ML-DFT (r2SCAN) gives MgSb2S6 in P-31m a largest phonon frequency in the Brillouin zone of 374 cm^-1. ML-DFT (r2SCAN) gives AlB2-type beryllium diboride a largest phonon frequency in the Brillouin zone of 1037 cm^-1. ML-DFT (r2SCAN) predicts that C13H16BNO2 in C2/c has a largest phonon frequency in the Brillouin zone of 3294 cm^-1. ML-r2SCAN+U predicts that KGe2Sn3O9 in P63/mmc has a largest phonon frequency in the Brillouin zone of 875 cm^-1. ML-DFT (r2SCAN) predicts that MgCuO3 in P21/c has a largest phonon frequency in the Brillouin zone of 764 cm^-1. ML-r2SCAN+U gives Ag2CoO4 in Pnma a largest phonon frequency in the Brillouin zone of 705 cm^-1. ML-DFT (r2SCAN) predicts that Bi3Sb in Pmm2 has a largest phonon frequency in the Brillouin zone of 133 cm^-1. ML-DFT (r2SCAN) predicts that Ca3GdRhO6 in R-3c has a largest phonon frequency in the Brillouin zone of 620 cm^-1. ML-r2SCAN+U+rVV10 gives Li6MnBr8 in Fm-3m a largest phonon frequency in the Brillouin zone of 326 cm^-1. ML-DFT (r2SCAN) gives YNd(PO4)2 in I-4m2 a largest phonon frequency in the Brillouin zone of 1167 cm^-1. ML-DFT (r2SCAN) gives MoAl in Pmma a largest phonon frequency in the Brillouin zone of 392 cm^-1. ML-r2SCAN+rVV10 predicts that Sn(SBO)2 in P-1 has a largest phonon frequency in the Brillouin zone of 1386 cm^-1. ML-DFT (r2SCAN) gives NaPb2IO6 in P21/c a largest phonon frequency in the Brillouin zone of 726 cm^-1. ML-r2SCAN+rVV10 predicts that Ga2GeCl8 in C2/m has a largest phonon frequency in the Brillouin zone of 418 cm^-1. ML-DFT (r2SCAN) gives La2OF4 in R-3m a largest phonon frequency in the Brillouin zone of 523 cm^-1. ML-r2SCAN+rVV10 predicts that CsSnSe3 in P-1 has a largest phonon frequency in the Brillouin zone of 265 cm^-1. ML-DFT (r2SCAN) gives Ca2CuAsO in P21/m a largest phonon frequency in the Brillouin zone of 541 cm^-1. ML-DFT (r2SCAN) gives Cs2KMn(CN)6 in P21/c a largest phonon frequency in the Brillouin zone of 2216 cm^-1. ML-DFT (r2SCAN) predicts that BaCuTeF in Cmme has a largest phonon frequency in the Brillouin zone of 308 cm^-1. ML-DFT (r2SCAN) predicts that TbCr4InNiS10 in Cc has a largest phonon frequency in the Brillouin zone of 401 cm^-1. ML-DFT (r2SCAN) gives Ca3C3Te in P-6m2 a largest phonon frequency in the Brillouin zone of 1738 cm^-1. ML-DFT (r2SCAN) predicts that BaAl2Si2O8 (barium aluminosilicate) in P-3c1 has a largest phonon frequency in the Brillouin zone of 1155 cm^-1. ML-DFT (r2SCAN) predicts that Y2Al2GeS8 in Cmc21 has a largest phonon frequency in the Brillouin zone of 528 cm^-1. ML-DFT (r2SCAN) gives Na4Ga3Si3O12Br in Pm a largest phonon frequency in the Brillouin zone of 1091 cm^-1. ML-DFT (r2SCAN) predicts that BaPb2O3 in P-3 has a largest phonon frequency in the Brillouin zone of 596 cm^-1. ML-DFT (r2SCAN) gives Na2SnP2O7 in C2/c a largest phonon frequency in the Brillouin zone of 1207 cm^-1. ML-DFT (r2SCAN) gives Cu[B(OF)4]Cl in P4/n a largest phonon frequency in the Brillouin zone of 1403 cm^-1. ML-DFT (r2SCAN) predicts that CuInPd2O8 in C2/c has a largest phonon frequency in the Brillouin zone of 724 cm^-1. ML-DFT (r2SCAN) predicts that Li2TiO3 (lithium metatitanate) in C2/c has a largest phonon frequency in the Brillouin zone of 786 cm^-1. ML-DFT (r2SCAN) predicts that YSc2AlCu2Pd2 in P4/nmm has a largest phonon frequency in the Brillouin zone of 288 cm^-1. ML-DFT (r2SCAN) gives TiMnCo4Ge2 in Amm2 a largest phonon frequency in the Brillouin zone of 322 cm^-1. ML-DFT (r2SCAN) gives Li4Ga3Si3O12Cl in P-43n a largest phonon frequency in the Brillouin zone of 1037 cm^-1.